# Values estimated by a neural network for known or invented materials

At the ML-r²SCAN level, SrCa₃Al₈In₂Rh₆ (space group No. 115) shows a bare plasma frequency ωpl of 4.0 eV.
According to ML-r²SCAN, Rh₅GeSi₂ (space group No. 55) has a bare plasma frequency ωpl of 2.6 eV.
According to ML-r²SCAN, from the Fermi surface, Rh3BSb (space group P63/mmc) has a ⟨ωp⟩ of 3.5 eV.
At the ML-r²SCAN level, ZnMn₄In (space group No. 216) shows a bare plasma frequency ωpl of 2.7 eV.